# Properties predicted by machine learning for materials that may not exist (not simulated directly)

1. Ti5Mg2V in I4/mmm: ML-r²SCAN lateral contraction ratio ν 0.281
2. CaZn₂Sn in P6₃/mmc: ML-r²SCAN lateral contraction ratio ν 0.246
3. Ta₈Nb₃VMo₇ in P2/m: ML-r²SCAN lateral contraction ratio ν 0.358
4. Ni6InAl in P4/mmm: ML-r²SCAN lateral contraction ratio ν 0.307
5. Mg₂GaAsN₄ in C2/m: ML-r²SCAN lateral contraction ratio ν 0.248
6. Zr3PdAu2Al3 in P-62m: ML-r²SCAN lateral contraction ratio ν 0.286
7. SmZnSn₈ in P1̄: ML-r²SCAN lateral contraction ratio ν 0.324
8. Ti₂ReAl₃ in P6₃/mmc: ML-r²SCAN lateral contraction ratio ν 0.237
9. Tl2Ag2SnS4 in Ibam: ML-r²SCAN lateral contraction ratio ν 0.343
10. HgBiFeO₅ in C2/c: ML-r2SCAN+U lateral contraction ratio ν 0.345
11. Y₂Hf₃Mo₂₅ in Cmmm: ML-r²SCAN lateral contraction ratio ν 0.316
12. Ti₂Nb₂Pd₂₁Rh₇ in Cm: ML-r²SCAN lateral contraction ratio ν 0.329